{"formula": "amorphous Sn66In19Ga15 oxide", "xc": "ML-r²SCAN+rVV10", "remark": "a learned potential made the glass", "formation energy [eV/atom]": -1.8}
{"formula": "germanium-nitrogen glass (87 at.% Ge and 13 at.% N, mass density 2.263 g cm⁻³)", "xc": "ML-r²SCAN+rVV10", "remark": "a learned potential made the glass", "formation energy [eV/atom]": 0.3}
{"formula": "Si22.5Al15.7O48.2N13.6 glass", "xc": "ML-r²SCAN+rVV10", "remark": "a learned potential made the glass", "formation energy [eV/atom]": -2.6}
{"formula": "glassy cobalt-hafnium-iron (82 at.% Co, 14 at.% Hf and 4 at.% Fe)", "xc": "ML-r²SCAN", "remark": "a learned potential made the glass", "formation energy [eV/atom]": 0.0}
{"formula": "Ti-Mg-O glass (cation ratio Ti:Mg = 73:27)", "xc": "ML-r²SCAN+rVV10", "remark": "a learned potential made the glass", "formation energy [eV/atom]": -3.2}
{"formula": "tin-antimony-selenium glass (10 at.% Sn, 17 at.% Sb and 73 at.% Se)", "xc": "ML-r²SCAN+rVV10", "remark": "a learned potential made the glass", "formation energy [eV/atom]": -0.1}
{"formula": "amorphous Si80Nb17In3 oxide", "xc": "ML-r²SCAN+rVV10", "remark": "a learned potential made the glass", "formation energy [eV/atom]": -2.9}
{"formula": "amorphous Mg36Se57Te7", "xc": "ML-r²SCAN+rVV10", "remark": "a learned potential made the glass", "formation energy [eV/atom]": -0.9}
{"formula": "amorphous Zr70Co30 oxide", "xc": "ML-r²SCAN+rVV10", "remark": "a learned potential made the glass", "formation energy [eV/atom]": -3.2}
{"formula": "Te-Bi-Hf-Ta-O glass (cation ratio Te:Bi:Hf:Ta = 59:28:9:4)", "xc": "ML-r²SCAN+rVV10", "remark": "a learned potential made the glass", "formation energy [eV/atom]": -1.5}
{"formula": "glassy cobalt-nickel-niobium-boron (45 at.% Co, 24 at.% Ni, 13 at.% Nb and 18 at.% B)", "xc": "ML-r²SCAN", "remark": "a learned potential made the glass", "formation energy [eV/atom]": 0.0}
{"formula": "tellurium-selenium glass (82 at.% Te and 18 at.% Se)", "xc": "ML-r²SCAN+rVV10", "remark": "a learned potential made the glass", "formation energy [eV/atom]": 0.1}
{"formula": "In-Si-Sn-W-O glass (cation ratio In:Si:Sn:W = 54:22:14:10)", "xc": "ML-r²SCAN+rVV10", "remark": "a learned potential made the glass", "formation energy [eV/atom]": -2.1}
{"formula": "amorphous Ni55Si45 oxide", "xc": "ML-r²SCAN+rVV10", "remark": "a learned potential made the glass", "formation energy [eV/atom]": -2.4}
{"formula": "amorphous Ni65Ta10P19W6", "xc": "ML-r²SCAN", "remark": "a learned potential made the glass", "formation energy [eV/atom]": -0.3}
{"formula": "amorphous B56N30C14 at 3.137 g/cm³", "xc": "ML-r²SCAN+rVV10", "remark": "a learned potential made the glass", "formation energy [eV/atom]": -0.3}